Crystal & Symmetry & System & Functional & Remark & Result \\
\hline
Ti3SiC2 on 3C-SiC(110) & - & - & ML-r2SCAN with HSE06 band edges & this method failed a lab check & Schottky barrier Φ$_{p}$ 1.9 eV \\
In$_{2}$O$_{10}$TiV & Cc & - & ML-r2SCAN+U+rVV10 & - & d ln μ/d ln V of the magnetic moment μ 0.2 \\
monoclinic BiSe$_{2}$(100) with a rhombohedral Bi$_{2}$Se$_{3}$(0001) overlayer & - & - & ML-r2SCAN+rVV10 & - & interfacial dipole energy -0.1 eV \\
C5H6Br2Se5 & P-1 & - & ML-r2SCAN+rVV10 & - & elastic stiffness C33 24 GPa \\
BaMnO2 & P3121 & at 300 K & ML-r2SCAN+U & - & median group speed of heat-conducting phonon modes 2.3 km/s \\
BaCd$_{2}$F$_{12}$Na$_{6}$ & Cmmm & - & ML-r2SCAN+rVV10 shifted to the HSE06 gap & - & Δn at 589 nm 0.007 \\
AgB2Sb3IrPd2 & P4mm & - & ML-r2SCAN & - & cohesive energy E$_{c}$ 4.4 eV atom⁻¹ \\
CaTi4AlCu2S5 & Cm & - & ML-r2SCAN & - & cell volume per atom 17 Å³/atom \\
Co$_{6}$Cu$_{5}$Ni$_{4}$Ru$_{7}$ & Immm & - & ML-r2SCAN & - & −ε′/ε″ (633 nm) 0.4 \\
GeNiTe$_{3}$ & C2/m & 300 K & ML-r2SCAN+rVV10 & - & 100 × τ$_{4ph}$⁻¹/τ$_{total}$⁻¹ for heat-carrying modes 10 \\
Al$_{3}$Hf$_{4}$ & P6/mmm & - & ML-r2SCAN & - & lowest bare plasma energy over all polarisations 3.1 eV \\
GeNi$_{4}$Ti & Pmc2$_{1}$ & - & ML-r2SCAN & - & maximum plasma frequency 2.8 eV \\
ordered SnI$_{0.5}$Cl$_{1.5}$ & C222$_{1}$ & - & ML-r2SCAN shifted to the HSE06 gap & - & absorption threshold for vertical transitions at α = 1 μm⁻¹ 3.4 eV \\
ordered LaMg$_{0.5}$Zn$_{0.5}$ & Pmma & - & ML-r2SCAN & - & universal elastic anisotropy index 1.8 \\
Br$_{6}$F$_{2}$LaNaP & Immm & - & ML-r2SCAN+rVV10 & - & D$_{calc}$ 3.8 g/cm^3 \\
As$_{2}$Bi$_{7}$GaO$_{27}$Ti$_{7}$ & Pnma & - & ML-r2SCAN & - & ionic contribution to the dielectric constant 32 \\
BaP$_{2}$YbZn & Cmc2$_{1}$ & - & ML-r2SCAN+rVV10 & - & cell volume per atom 24 Å³/atom \\
BrP$_{7}$Sr$_{2}$ & P2$_{1}$3 & interstitial oxygen atom & ML-r2SCAN, against HSE06's band edges & - & depth of the deepest CTL from the closest band edge 1.0 eV \\
Be$_{12}$Hf & I4/mmm & - & ML-r2SCAN & probably metallic, and in good metals electrons carry most of the heat & κ$_{L}$,min 2.7 W/m-K \\
CuRbSe$_{4}$ & P2$_{1}$2$_{1}$2$_{1}$ & substitutional nitrogen impurity at the selenium site & ML-r2SCAN+rVV10 with HSE06 band edges & further charges may be stable & transition level ε(0/−) measured down from the CBM 0.8 eV \\
thallium(I) metaphosphate & Pnma & - & ML-r2SCAN+rVV10 shifted to the HSE06 gap & - & estimated absorption threshold measured from the band-gap energy 0.20 eV \\
Al$_{5}$BrK$_{2}$Ru & Pnma & - & ML-r2SCAN & - & bandgap pressure coefficient α$_{P}$ 3 meV/GPa \\
scandium orthotantalate & Pnc2 & substitutional tungsten impurity at the tantalum site, at the defect's most favorable μ limit & ML-r2SCAN with HSE06 band edges & further charges may be stable & energy of formation for net charge -1 with the electron chemical potential at the VBM 5.1 eV \\
LiO$_{6}$Ti$_{2}$V & Cmcm & - & ML-r2SCAN+U shifted to the HSE06 gap & - & linear absorption coefficient (direct transitions, 589 nm) 0 per μm \\